| Formula | Space group | Case | Theory | Ionization potential [eV] |
|---|---|---|---|---|
| CsGe(100) surface | P2_1/c | - | ML-DFT-r2SCAN | 2.02 |
| K2ZnO(O2) | Cmc2_1 | (100) facet | ML-DFT-r2SCAN | 2.95 |
| Sr3AlP3(311) surface | Cmce | - | ML-r²SCAN+rVV10 | 3.32 |
| LiTaO2(0001) surface | P6_3/mmc | - | ML-r²SCAN+rVV10 | 1.57 |
| ScTa2GaO6 | P1 | (1-12) surface | ML-r²SCAN+rVV10 | 4.54 |
| YMoBO6 | P21/c | (100) surface | ML-DFT-r2SCAN | 8.28 |
| CaSiN2 | Pna21 | (100) surface | ML-DFT-r2SCAN | 3.55 |
| Li6PbZnF12(11-20) surface | R-3 | - | ML-r²SCAN+rVV10 | 8.42 |
| Ba6Li8Ta2Pd3O18(013) surface | Immm | - | ML-DFT-r2SCAN | 3.09 |
| Cr2CdO5 | Pnnm | (110) surface | ML-DFT-r2SCAN | 5.48 |
| Ti4AlBiO10 | P2 | (011) surface | ML-DFT-r2SCAN | 4.44 |
| tavorite-type LiV(PO4)(OH) | - | (001) facet | ML-r²SCAN+rVV10 | 4.98 |
| Hf7Nb(P2O7)8(11-3) surface | P1 | - | ML-DFT-r2SCAN | 5.27 |
| NaHgVO4 | Pnma | (101) surface | ML-DFT-r2SCAN | 6.17 |
| LiBiO2 | Fdd2 | (113) surface | ML-DFT-r2SCAN | 4.69 |
| KGa(NH2)F3(001) surface | P2_12_12_1 | - | ML-DFT-r2SCAN | 6.38 |
| LiAg3Os4Cl24 | P-6 | (20-21) surface | ML-r²SCAN+rVV10 | 6.89 |
| Cs2NaYI6 | P21/c | (010) surface | ML-DFT-r2SCAN | 6.32 |
| GdAl3O6(100) surface | P2_12_12_1 | - | ML-DFT-r2SCAN | 5.89 |
| CuMg2InS4 | Pmn21 | (110) surface | ML-r²SCAN+rVV10 | 5.40 |
| AgMgCrSe3 | Cm | (010) surface | ML-r²SCAN+rVV10 | 5.61 |
| NaGd5Te12O32(001) surface | P2/m | - | ML-DFT-r2SCAN | 5.48 |
| Ca4TiO5(101) surface | C2/m | - | ML-r²SCAN+U | 2.16 |
| Ba2SrAs2(010) surface | Ibam | - | ML-r²SCAN+rVV10 | 2.92 |
| SrLaAlO4(102) surface | P2_12_12_1 | - | ML-DFT-r2SCAN | 4.83 |
| Ni3Fe2O6(111) surface | C2/m | - | ML-DFT-r2SCAN | 4.99 |
| CaS(10-11) surface | P6_3/mmc | - | ML-DFT-r2SCAN | 4.66 |
| Ca2TeF2(112) surface | I4/mmm | - | ML-DFT-r2SCAN | 3.93 |
| CNb3O9 | P21/m | (100) surface | ML-DFT-r2SCAN | 7.18 |
| Ra3SrSi2O8(201) surface | C2/c | - | ML-DFT-r2SCAN | 4.08 |
| La3MoS6(21-31) surface | R-3 | - | ML-r²SCAN+U | 4.73 |
| Li3AgSe2(001) surface | Ibam | - | ML-DFT-r2SCAN | 4.69 |